{"compound": "Ca8Ho2Mg2AlZn6", "space_group": "C2/m", "method": "ML-r²SCAN", "energy of the lowest-lying plasmon [eV]": 11.1}
{"compound": "La4In8Ni8RhAu3", "space_group": "C2", "method": "ML-r²SCAN", "energy of the lowest-lying plasmon [eV]": 11.9}